# Learned estimates of DFT results for known or invented materials (not calculations)

Within ML-HSE06, amorphous Si-Sr-Ti-O (cation ratio Si:Sr:Ti = 49:34:17) (remark: a learned potential made the glass) is found to have a predicted bandgap energy with band tails included of 4.67 eV. amorphous Sb73Ti27 oxynitride with 9% N was studied in ML-r2SCAN (remark: a learned potential made the glass), where its predicted bandgap energy with band tails included equals 2.30 eV. Within ML-r²SCAN+D3, amorphous As41Si22Te37 (remark: a learned potential made the glass) is found to have a predicted electronic gap not counting tail states of 1.26 eV. Within ML-HSE06, amorphous antimony-tellurium (22 at.% Sb and 78 at.% Te) (remark: a learned potential made the glass) is found to have a predicted electronic gap not counting tail states of 1.06 eV. amorphous Al64Ta28Y8 oxynitride with 27% N was studied in ML-HSE06 (remark: a learned potential made the glass), where its predicted bandgap energy with band tails included equals 3.83 eV. Within ML-HSE06, amorphous gallium-germanium-silicon-selenium-sulfur (11 at.% Ga, 7 at.% Ge, 28 at.% Si, 23 at.% Se and 31 at.% S) (remark: a learned potential made the glass) is found to have a predicted electronic gap not counting tail states of 2.52 eV. Within ML-r2SCAN, amorphous Mg25.4Si18.4O44.4N11.8 (remark: a learned potential made the glass) is found to have a predicted bandgap energy with band tails included of 3.28 eV. Within ML-r²SCAN+D3, amorphous Sb26Si5Se69 (remark: a learned potential made the glass) is found to have a predicted electronic gap not counting tail states of 1.23 eV. amorphous As63Y23Mg14 oxynitride with 23% N was studied in ML-HSE06 (remark: a learned potential made the glass), where its predicted bandgap energy with band tails included equals 3.76 eV. Within ML-HSE06, amorphous germanium-silicon-sulfur (18 at.% Ge, 18 at.% Si and 64 at.% S) (remark: a learned potential made the glass) is found to have a predicted electronic gap not counting tail states of 3.17 eV. Within ML-r2SCAN, amorphous Si66Mg34 oxynitride with 27% N (remark: a learned potential made the glass) is found to have a predicted bandgap energy with band tails included of 3.46 eV. Within ML-HSE06, amorphous Si17Ge8Te45As30 (remark: a learned potential made the glass) is found to have a predicted electronic gap not counting tail states of 1.56 eV. Within ML-HSE06, amorphous Mg-Al-Si-O (cation ratio Mg:Al:Si = 61:29:10) (remark: a learned potential made the glass) is found to have a predicted bandgap energy with band tails included of 4.74 eV. amorphous La-Si-Sr-O (cation ratio La:Si:Sr = 71:23:6) was studied in ML-HSE06 (remark: a learned potential made the glass), where its predicted bandgap energy with band tails included equals 5.13 eV. amorphous germanium-arsenic-tellurium-selenium (31 at.% Ge, 22 at.% As, 39 at.% Te and 8 at.% Se) was studied in ML-HSE06 (remark: a learned potential made the glass), where its predicted electronic gap not counting tail states equals 1.39 eV. amorphous As3Ge4Si3S90 was studied in ML-r²SCAN+D3 (remark: a learned potential made the glass), where its predicted electronic gap not counting tail states equals 2.50 eV.